# Machine-learning estimates for possibly hypothetical materials (not calculations)

* hexagonal BiK2Rb4Sb in P-6m2: ML-r2SCAN+rVV10 predicted SOC-corrected minimum direct gap 0.12 eV
* triclinic Pt7ScSr6Zn6 in P-1: ML-r2SCAN meta-GGA crystallographic density D_x 8.60 g/cc
* trigonal AgF6PdSr in P-31c: ML-r2SCAN meta-GGA lightness (L*) 44.2
* cubic Al3Po2Ru12Se30 in F-43m: ML-r2SCAN meta-GGA F_vib including zero-point energy at 100 K 28.3 meV per atom
* tetragonal B2O7TaY in I-42m: ML-r2SCAN meta-GGA F_vib including zero-point energy at 1000 K -127 meV per atom
* InGaP (In fraction 0.3125)–ZnCdS (Zn fraction 0.4375) heterointerface on In0.4375Ga0.5625P(001): ML-HSE06 + spin-orbit coupling predicted bandgap of Zn0.4375Cd0.5625S 2.49 eV
* ZnGa4Sb4Se in R3m, F on Se's site, in the growth that favours it most: ML-r2SCAN+rVV10 with HSE06 band edges (remark: further charges may be stable) formation energy E_f of the defect with charge -1 for a Fermi level at the top of the valence band 2.20 eV
* orthorhombic As2O6Pt in Pmna: ML-r2SCAN shifted to the HSE06 gap optical absorption coefficient for vertical transitions at a wavelength of 589 nm 0.0 per μm
* ZrTaAlN in P63mc: ML-r2SCAN meta-GGA total DOS at the Fermi energy calculated with SOC 0.383 per eV per atom
* orthorhombic Ca4PtSb3 in Cmmm: ML-r2SCAN+rVV10 energy of the lowest-lying plasmon 12.9 eV
* SiPaSe3 in Cmcm: ML-r2SCAN meta-GGA total DOS at the Fermi energy calculated with SOC 0.514 per eV per atom
* tetragonal AgGa5In4 in P4/mmm: ML-r2SCAN meta-GGA tensile modulus 20.8 GPa
* rhombohedral Ag2As4Cu2Pt2Sc3 in R3m: ML-r2SCAN meta-GGA T_lum (film thickness 10 nm) 27.1 %
* monoclinic GeLi2NiO4 in Pc: ML-r2SCAN+U shifted to the HSE06 gap index of refraction at 589 nm 1.79
* monoclinic Bi2GaNi8 in C2/m: ML-r2SCAN meta-GGA volume per atom 14.0 Å³ per atom
* orthorhombic As4Cs3Ga3 in Pnna: ML-r2SCAN+rVV10 shifted to the HSE06 gap index of refraction at 589 nm 3.40
* rhombohedral ClCuO2Sr2 in R-3m, neutral Sr vacancy, Sr-rich: ML-r2SCAN meta-GGA change in total magnetic moment 2.30 μ_B
* orthorhombic Ca8Ga35Ge5SnZn7 in P2221: ML-r2SCAN meta-GGA volume-normalised absorption cross-section of a small spherical particle in water over 700–1350 nm 2.91 μm²/μm³
* triclinic Ca2Li2O11Si4 in P-1, at a temperature of 300 K: ML-r2SCAN meta-GGA median mean free path of heat-carrying phonons 16.3 nm
* triclinic La13Mg2 in P-1: ML-r2SCAN meta-GGA volume per atom 36.0 Å³ per atom
* orthorhombic Ge3Ni4Tm2W in Pmma: ML-r2SCAN meta-GGA stiffness coefficient c66 79.7 GPa
* hexagonal Hf6Sb2Sn in P-62m: ML-r2SCAN meta-GGA interband imaginary permittivity ε″ at 2 eV 25.0
* orthorhombic Cr3Ge4Sc3Ta4 in Pma2: ML-r2SCAN meta-GGA interband imaginary permittivity ε″ at 3 eV 15.8
* rhombohedral Ca2FO3Sc in R-3m: ML-r2SCAN meta-GGA predicted SOC-corrected minimum direct gap 4.48 eV
* triclinic CsF2N7O6 in P-1: ML-r2SCAN meta-GGA transverse speed of sound 1.37 km/s
* hexagonal Hf5Ge3(10-10) grown on cubic Ir(110): ML-r2SCAN+rVV10 minimum interfacial distance 2.46 Å
* tetragonal Ba4FSbTe2 in I4/mmm: ML-r2SCAN+rVV10 crystallographic density D_x 5.19 g/cc
* In7AlAs8 in P213: ML-r2SCAN+rVV10 predicted volume deformation potential of the minimum direct band gap -5.72 eV
* hexagonal GaGe2Tc6 in P-62m: ML-r2SCAN meta-GGA bulk modulus 236 GPa
* monoclinic Cd3CsLiO4 in Cm: ML-r2SCAN shifted to the HSE06 gap predicted energy difference ΔE (absorption onset minus band gap) 0.049 eV
* hexagonal AlCaGaRh3 in P-6m2: ML-r2SCAN meta-GGA root-mean-square Fermi velocity 5.97 ×10⁵ m/s
* BaSi2O5 in Pnma: ML-r2SCAN meta-GGA Fröhlich electron-phonon coupling parameter for holes 11.9